| compound | functional | remark | total dielectric constant (electronic + ionic) |
|---|---|---|---|
| amorphous 78SiO2–11Al2O3–11B2O3 (mol%) | ML-r2SCAN | a learned potential made the glass | 4.1 |
| amorphous As63B20Al13Y4 oxynitride with 47% N | ML-r2SCAN | a learned potential made the glass | 11 |
| amorphous 77.7SnO2–14.3Ga2O3–8SrO (mol%) | ML-r2SCAN | a learned potential made the glass | 14 |
| amorphous 87Ga2O3–13Al2O3 (mol%) | ML-r2SCAN | a learned potential made the glass | 11 |
| amorphous Y0.52Zr0.48O0.73N0.674 | ML-r2SCAN | a learned potential made the glass | 24 |
| amorphous B71N29 (ρ = 3.486 g/cm³) | ML-r2SCAN | a learned potential made the glass | 12 |
| amorphous Hf0.46Al0.37Si0.17O1.556N0.173 | ML-r2SCAN | a learned potential made the glass | 13 |
| amorphous Hf63Si15Al12Zr10 oxide | ML-r2SCAN | a learned potential made the glass | 15 |
| amorphous Si52B24Mg24 oxynitride with 58% N | ML-r2SCAN | a learned potential made the glass | 8 |
| amorphous 35.1Bi2O3–64.9PbO (mol%) | ML-r2SCAN | a learned potential made the glass | 21 |
| amorphous Zr81Co19 oxynitride with 38% N | ML-r2SCAN | a learned potential made the glass | 27 |
| amorphous 73SiO2–27ZnO (mol%) | ML-r2SCAN | a learned potential made the glass | 5.3 |